Approximate values from a learned model for known or invented materials (not first-principles results):

With ML-r2SCAN+rVV10 with HSE06 band edges, we obtain for the cubic GaN (110)/GaP (100) heterojunction a band offset VBM(GaN) − VBM(GaP) of -1.10 eV.